# A fitted model's guesses for materials that may not exist (not calculations)

Crystal & Space group & Case & Functional & Remark & Result \\
\hline
LiAl2PS2 & Pnnm & S migration by the interstitial mechanism, path: the easiest & ML-HSE06 on a learned potential's paths & - & E$_{m}$ 0.73 eV \\
amorphous Ta73Ba15Bi12 oxide & - & - & ML-DFT-r2SCAN & a learned potential made the glass & ε$_{s}$ 19.1 \\
PtYGe(11$\bar{2}$4) surface & P6$_{3}$/mmc & - & ML-DFT-r2SCAN & - & WF 3.76 eV \\
Cmcm Ta3N5(023) on P21/c Ba2TiO4(001), fit 2 & - & - & ML-r2SCAN+rVV10 & this method failed a lab check & W$_{sep}$ 1.40 J m-2 \\
melt-quenched amorphous Ti$_{0.63}$Mg$_{0.37}$O$_{1.63}$ & - & - & ML-r2SCAN with HSE06's shift & a learned potential made the glass; this method failed a lab check & estimated Tauc-plot optical bandgap 4.22 eV \\
Ga$_{2}$BaTe$_{4}$ & I422 & temperature: 300 & ML-r2SCAN+rVV10 & - & lattice contribution to the thermal conductivity at 300 K (directional average, single isotope per element, r2SCAN + BTE) 1.83 W m-1 K-1 \\
Cr$_{4}$Mo$_{5}$Ce & Cc & - & ML-DFT-r2SCAN & - & plasma frequency 2.36 eV \\
Al$_{0.1875}$Ga$_{0.8125}$As/Cd$_{0.9375}$Mg$_{0.0625}$S$_{0.3125}$Se$_{0.6875}$, pseudomorphic on GaAs$_{0.625}$Sb$_{0.375}$(110) & - & - & ML-HSE06 + spin-orbit coupling & this method failed a lab check & valence-band offset (Al$_{0.1875}$Ga$_{0.8125}$As minus Cd$_{0.9375}$Mg$_{0.0625}$S$_{0.3125}$Se$_{0.6875}$) 0.90 eV \\
Re$_{6}$Cu$_{3}$AgTe$_{3}$S$_{8}$ & R$\bar{3}$c & - & an ML model of an optimally tuned hybrid with spin-orbit coupling & - & estimated band-gap energy 1.70 eV \\
Bi$_{2}$C$_{4}$O$_{11}$ & C2/c & neutral missing O atom, O-rich & ML-DFT-r2SCAN & - & E$_{f}$ 3.63 eV \\
melt-quenched amorphous C$_{7}$H$_{3}$ (mass density 3.189 g cm⁻³) & - & - & ML-r2SCAN+rVV10 & a learned potential made the glass & formation energy per atom 0.39 eV atom⁻¹ \\
Ga2S3 & C2/m & Si on Ga's site & ML-DFT-HSE06 & further charges may be stable & (+/0) CTL above the VBM 2.14 eV \\